These calculated values have been blurred a little, so none is exact.

Method: approximate HSE06 hybrid DFT; property: binding energy (positive if they attract) (Fermi level at mid-gap); structure: B(C)–B(C) in 4H-SiC (P6_3mc); value: -0.34 eV.
The predicted energy relative to the main interface site (in place of In, in the fourth atomic layer of In0.5Ga0.5As) for B_Al, B_Ga or B_In at the In0.5Al0.5As/In0.5Ga0.5As(001) interface (1.44×10¹⁴ per cm²), using approximate r2SCAN meta-GGA, is about 0.1 eV.
Within approximate r²SCAN (VASP, relaxed, spin orbit: False), the segregation energy from the bulk for the In-for-Si substitution at plane 4, site 4 (4-fold coordinated by Si) in a-Ti0.50Si0.50-on-Si contact sample 1 comes to -0.8 eV.
The approximate PBE0 prediction for the transition level above valence band (-1/-2) of Ca(Al)–Ca(Al) in corundum (Al2O3) is 2.5 eV.
Within approximate r²SCAN+rVV10 with HSE06 band edges, the valence offset (film less substrate) for ScNbO4(110) [P2/c] with a LaAlO3(11-20) [R-3c] overlayer comes to about 0.80 eV.
With approximate r2SCAN meta-GGA, the conduction band offset (GaAs less Ge) for the GaAs-on-Ge(110) heterojunction is about 0.0 eV.
Approximate r2SCAN meta-GGA segregation energy (from the interior of Si) for Zn in place of Ge or Si at the interface of Si0.75Ge0.25 on Si(110) (1.19×10¹⁴ per cm²) (remark: the alloy is an ordered stand-in): -0.23 eV.
The value we adopt for the approximate HSE06 hybrid DFT migration barrier (in all three dimensions) of Pt diffusing interstitially in InP (neutral charge state) is 0.94 eV.
Result for a bilayer with HfSeS on top of HfSSe (remark: this method failed a lab check: barrier for holes), approximate r²SCAN+rVV10 with HSE06 band edges level, hole barrier from the lower sheet into the upper: -0.32 eV.
Applied to the Cu–vacancy pair moving on the Zn sublattice in ZnTe (2- charge state, unpaired electrons: 1) (remark: At the lowest form or the saddle a carrier is only weakly bound, and spreads over much of the supercell), approximate HSE06 hybrid DFT gives the top of the highest hop in which the guest moves as about 0.8 eV.
Our approximate r²SCAN+rVV10 with HSE06 band edges estimate of the conduction offset (film less substrate) for RbLaSe2(0001) [R-3m] with a MgGeO3(110) [C2/c] overlayer is -2.54 eV.
The migration barrier (within the (0 0 1) plane) that approximate r2SCAN meta-GGA assigns to the Ga–vacancy pair moving on the Si sublattice in 4H-SiC (1- charge state, unpaired electrons: 2) is about 4.82 eV.
